Estimates for ideal, clean interfaces

Ti(0001)/CaZn2P2(10-11) stack; ML-estimated r2SCAN+rVV10 (remark: this method failed a lab check: work of separation); work of interfacial separation 2.3 J/m^2
Fm-3m PbS(110) on F-43m GaAs(110); ML-estimated r2SCAN+rVV10; work of interfacial separation 0.9 J/m^2
Ni3B(001)/hexagonal BN(0001) stack; ML-estimated r2SCAN+rVV10 (remark: this method failed a lab check: work of separation); work of interfacial separation 0.9 J/m^2
P6/mmm YB2(10-11) on Cmcm TiSi2(021); ML-estimated r2SCAN+rVV10; work of interfacial separation 2.3 J/m^2
PdTe2(0001)/InBi(001) stack; ML-estimated r2SCAN+rVV10; work of interfacial separation 0.5 J/m^2
Pt(111) deposited on CaWO4(001); ML-estimated r2SCAN+rVV10 (remark: this method failed a lab check: a work of adhesion's change between two substrates); work of separation (WoS) 0.6 J/m^2
Nb3Se4(10-10)/V2AlC(0001) stack; ML-estimated r2SCAN+rVV10; work of interfacial separation 2.3 J/m^2
Ba(110) on Li3PO4(110) (lithiophosphate structure); ML-estimated r2SCAN+rVV10 (remark: this method failed a lab check: a work of adhesion's change between two substrates); work of separation (WoS) 0.5 J/m^2
RbHoSe2(10-14)/Rb2O(111) stack; ML-estimated r2SCAN+rVV10; work of interfacial separation 0.4 J/m^2